Estimated by a model fitted to DFT

Q: What does ML-predicted r2SCAN+rVV10 give for a film of TaAs(103) on Rh(111)?
A: The work per unit area to separate the interface into two free surfaces is 3.64 J m-2.